Approximate values from a learned model for real and hypothetical materials (not simulated directly).

When amorphous SiO2/HfO2 with an oxide layer of 50% Ta and 50% Lu, at 10.9×10¹⁴ cations/cm² is calculated with ML-r2SCAN meta-GGA (remark: a learned potential made the glass; this method failed a lab check; the HfO2 is largely crystalline), the threshold voltage shift ΔV_th is -0.075 V.

When the a-SiO2/a-HfO2 interface with Bi–W oxide interlayer (cation ratio 75:25) is calculated with ML-r2SCAN meta-GGA (remark: a learned potential made the glass; this method failed a lab check; the HfO2 is largely crystalline), the threshold voltage shift ΔV_th is -0.591 V.

When the a-SiO2/a-HfO2 interface with Sc–Pm oxide interlayer (cation ratio 50:50) is calculated with ML-r2SCAN meta-GGA (remark: a learned potential made the glass; this method failed a lab check; the HfO2 is largely crystalline), the threshold voltage shift ΔV_th is -0.359 V.

When amorphous SiO2/HfO2 with an oxide layer of 50% Ce and 50% V is calculated with ML-r2SCAN meta-GGA (remark: a learned potential made the glass; this method failed a lab check; the HfO2 is largely crystalline), the threshold voltage shift ΔV_th is -0.439 V.

When the a-SiO2/a-HfO2 interface with P–Li oxide interlayer (cation ratio 75:25) is calculated with ML-r2SCAN meta-GGA (remark: a learned potential made the glass; this method failed a lab check; the HfO2 is largely crystalline), the threshold voltage shift ΔV_th is -0.706 V.

When the a-SiO2/a-HfO2 interface with Dy–U oxide interlayer (cation ratio 50:50) is calculated with ML-r2SCAN meta-GGA (remark: a learned potential made the glass; this method failed a lab check; the HfO2 is largely crystalline), the threshold voltage shift ΔV_th is -0.189 V.

We ran ML-r2SCAN meta-GGA on amorphous SiO2/HfO2 with an oxide layer of 50% Ba and 50% Ti (remark: a learned potential made the glass; this method failed a lab check; the HfO2 is largely crystalline) and found that its threshold voltage shift ΔV_th is -0.776 V.

We ran ML-r2SCAN meta-GGA on the a-SiO2/a-HfO2 interface with Ti–Gd oxide interlayer (cation ratio 75:25) (remark: a learned potential made the glass; this method failed a lab check; the HfO2 is largely crystalline) and found that its threshold voltage shift ΔV_th is -0.142 V.

We ran ML-r2SCAN meta-GGA on the a-SiO2/a-HfO2 interface with W–Ti oxide interlayer (cation ratio 75:25) (remark: a learned potential made the glass; this method failed a lab check; the HfO2 is largely crystalline) and found that its threshold voltage shift ΔV_th is -0.191 V.

We ran ML-r2SCAN meta-GGA on amorphous SiO2/HfO2 with an oxide layer of 75% Ba and 25% Po (remark: a learned potential made the glass; this method failed a lab check; the HfO2 is largely crystalline) and found that its threshold voltage shift ΔV_th is -1.342 V.

When the a-SiO2/a-HfO2 interface with Eu–Sc oxide interlayer (cation ratio 50:50) is calculated with ML-r2SCAN meta-GGA (remark: a learned potential made the glass; this method failed a lab check; the HfO2 is largely crystalline), the threshold voltage shift ΔV_th is -0.275 V.

We ran ML-r2SCAN meta-GGA on the a-SiO2/a-HfO2 interface with Ac–Nd oxide interlayer (cation ratio 75:25) (remark: a learned potential made the glass; this method failed a lab check; the HfO2 is largely crystalline) and found that its threshold voltage shift ΔV_th is -0.595 V.

When amorphous SiO2/HfO2 with an oxide layer of 75% Eu and 25% Nd is calculated with ML-r2SCAN meta-GGA (remark: a learned potential made the glass; this method failed a lab check; the HfO2 is largely crystalline), the threshold voltage shift ΔV_th is -0.445 V.

When the a-SiO2/a-HfO2 interface with Be–Ge oxide interlayer (cation ratio 50:50) is calculated with ML-r2SCAN meta-GGA (remark: a learned potential made the glass; this method failed a lab check; the HfO2 is largely crystalline), the threshold voltage shift ΔV_th is 0.089 V.

When the a-SiO2/a-HfO2 interface with Sr–Yb oxide interlayer (cation ratio 75:25) is calculated with ML-r2SCAN meta-GGA (remark: a learned potential made the glass; this method failed a lab check; the HfO2 is largely crystalline), the threshold voltage shift ΔV_th is -0.976 V.

When the a-SiO2/a-HfO2 interface with Dy–Mo oxide interlayer (cation ratio 75:25) is calculated with ML-r2SCAN meta-GGA (remark: a learned potential made the glass; this method failed a lab check; the HfO2 is largely crystalline), the threshold voltage shift ΔV_th is -0.290 V.

When the a-SiO2/a-HfO2 interface with Be–Tc oxide interlayer (cation ratio 75:25) is calculated with ML-r2SCAN meta-GGA (remark: a learned potential made the glass; this method failed a lab check; the HfO2 is largely crystalline), the threshold voltage shift ΔV_th is -0.003 V.

We ran ML-r2SCAN meta-GGA on the a-SiO2/a-HfO2 interface with Ba–Mo oxide interlayer (cation ratio 50:50) (remark: a learned potential made the glass; this method failed a lab check; the HfO2 is largely crystalline) and found that its threshold voltage shift ΔV_th is -0.851 V.

When the a-SiO2/a-HfO2 interface with Ba–Sr oxide interlayer (cation ratio 50:50) is calculated with ML-r2SCAN meta-GGA (remark: a learned potential made the glass; this method failed a lab check; the HfO2 is largely crystalline), the threshold voltage shift ΔV_th is -1.289 V.

When the a-SiO2/a-HfO2 interface with B–Hg oxide interlayer (cation ratio 75:25) is calculated with ML-r2SCAN meta-GGA (remark: a learned potential made the glass; this method failed a lab check; the HfO2 is largely crystalline), the threshold voltage shift ΔV_th is -0.569 V.

When amorphous SiO2/HfO2 with a mixed-oxide dipole layer (50% Al, 50% V, 10.9×10¹⁴ cations/cm²) is calculated with ML-r2SCAN meta-GGA (remark: a learned potential made the glass; this method failed a lab check; the HfO2 is largely crystalline), the threshold voltage shift ΔV_th is 0.029 V.

When the a-SiO2/a-HfO2 interface with Ba–Te oxide interlayer (cation ratio 75:25) is calculated with ML-r2SCAN meta-GGA (remark: a learned potential made the glass; this method failed a lab check; the HfO2 is largely crystalline), the threshold voltage shift ΔV_th is -1.191 V.

When a-SiO2/MoO_x/a-HfO2 (10.9×10¹⁴ Mo atoms/cm² in the interlayer) is calculated with ML-r2SCAN meta-GGA (remark: a learned potential made the glass; this method failed a lab check; the HfO2 is largely crystalline), the threshold voltage shift ΔV_th is -0.245 V.

We ran ML-r2SCAN meta-GGA on the a-SiO2/a-HfO2 interface with Ge–Bi oxide interlayer (cation ratio 75:25) (remark: a learned potential made the glass; this method failed a lab check; the HfO2 is largely crystalline) and found that its threshold voltage shift ΔV_th is -0.357 V.

When the a-SiO2/a-HfO2 interface with Ge–Li oxide interlayer (cation ratio 50:50) is calculated with ML-r2SCAN meta-GGA (remark: a learned potential made the glass; this method failed a lab check; the HfO2 is largely crystalline), the threshold voltage shift ΔV_th is -0.546 V.

When amorphous SiO2/HfO2 with an oxide layer of 75% Ce and 25% La is calculated with ML-r2SCAN meta-GGA (remark: a learned potential made the glass; this method failed a lab check; the HfO2 is largely crystalline), the threshold voltage shift ΔV_th is -0.509 V.

We ran ML-r2SCAN meta-GGA on amorphous SiO2/HfO2 with an oxide layer of Rb, at 3.6×10¹⁴ cations/cm² (remark: a learned potential made the glass; this method failed a lab check; the HfO2 is largely crystalline) and found that its threshold voltage shift ΔV_th is -2.192 V.

When amorphous SiO2/HfO2 with a mixed-oxide dipole layer (50% La, 50% Sc, 10.9×10¹⁴ cations/cm²) is calculated with ML-r2SCAN meta-GGA (remark: a learned potential made the glass; this method failed a lab check; the HfO2 is largely crystalline), the threshold voltage shift ΔV_th is -0.418 V.

When the a-SiO2/a-HfO2 interface with V–Pm oxide interlayer (cation ratio 50:50) is calculated with ML-r2SCAN meta-GGA (remark: a learned potential made the glass; this method failed a lab check; the HfO2 is largely crystalline), the threshold voltage shift ΔV_th is -0.317 V.

When the a-SiO2/a-HfO2 interface with Ag–Mo oxide interlayer (cation ratio 50:50) is calculated with ML-r2SCAN meta-GGA (remark: a learned potential made the glass; this method failed a lab check; the HfO2 is largely crystalline), the threshold voltage shift ΔV_th is -0.678 V.

We ran ML-r2SCAN meta-GGA on the a-SiO2/a-HfO2 interface with U–Ga oxide interlayer (cation ratio 75:25) (remark: a learned potential made the glass; this method failed a lab check; the HfO2 is largely crystalline) and found that its threshold voltage shift ΔV_th is -0.130 V.

We ran ML-r2SCAN meta-GGA on amorphous SiO2/HfO2 with an oxide layer of 75% Sr and 25% Dy (remark: a learned potential made the glass; this method failed a lab check; the HfO2 is largely crystalline) and found that its threshold voltage shift ΔV_th is -1.004 V.